In place of calculations or measurements, all entries below give a machine-learned model's estimate of what the named method would yield. Some random noise has been added.

Using ML-estimated r²SCAN, we find that the work of separation for an interface holding an amount of S equivalent to 1/4 ML between Ir(111) and ZnGa2O4(001) (spinel structure) (remark: not checked against measurements) is about 0.2 J/m2.
Turning to the complex formed by Sb replacing As and a H interstitial defect in CuAu-type InGaAs2 (chemically ordered alloy), the ML-estimated HSE06 binding energy (positive if they attract) (between neutral defects) amounts to 0.4 eV.
With the ML-estimated r²SCAN functional, the interfacial work of separation for a film of Rh(111) on LaAlO3(10-14) (rhombohedral perovskite structure) with Cl at an areal density of 10.7 nm^-2 at the interface (remark: not checked against measurements) works out to 0.5 J/m2.
Going by ML-estimated HSE06, the complex binding energy (positive = bound) for neutral pair from neutral constituents for the W–F complex (Wᵢ–Fᵢ) in zinc-blende SiGe (long-range-ordered alloy) should be about 1.2 eV.
Property: relaxed separation work (lower of the values for leaving the impurity on the film or on the substrate); system: Co(0001) bonded to ZrO2(001) (baddeleyite structure) with 8.7e14 S atoms per square centimetre in between (remark: not checked against measurements); ML-estimated r²SCAN value: about 0.08 J/m2.
